# A fitted model's guesses for real and hypothetical materials

When epsilon-triiron carbide is calculated with ML-PBEsol, the room-temperature resistivity is 28.3 micro-ohm cm.